Estimated by a model fitted to DFT

Crystal, Functional, Remark, Ideal work of separation [J m⁻²]
TaSi₂(0001) (P6₄22)/ZnF₂(101) (P4₂/mnm) junction, ML-predicted r2SCAN+rVV10, this method failed a lab check: work of separation, 1.21